{"formula": "Ba6Gd6V13WO37", "sg": "P21", "xc": "ML-r2SCAN+U", "hole effective mass m_p* [m0]": 9}
{"formula": "CsNiHfSe3", "sg": "P21", "xc": "ML-DFT-r2SCAN", "hole effective mass m_p* [m0]": 3}
{"formula": "Hf2Ti11Fe2IrO31", "sg": "P-1", "xc": "ML-r2SCAN+U+rVV10", "hole effective mass m_p* [m0]": 10}
{"formula": "C6H6ICdNO3", "sg": "P-1", "xc": "ML-r2SCAN+rVV10", "hole effective mass m_p* [m0]": 5}
{"formula": "Ca2LaCuSe4", "sg": "Cmcm", "xc": "ML-r2SCAN+rVV10", "hole effective mass m_p* [m0]": 1.0}
{"formula": "Cs3Li2La4NpSn2Se12", "sg": "Cmcm", "xc": "ML-r2SCAN+rVV10", "hole effective mass m_p* [m0]": 4}
{"formula": "MnTa3(VO4)6", "sg": "P1", "xc": "ML-r2SCAN+U", "hole effective mass m_p* [m0]": 13}
{"formula": "Tl2USnSe4", "sg": "C2/c", "xc": "ML-r2SCAN+rVV10", "hole effective mass m_p* [m0]": 1.8}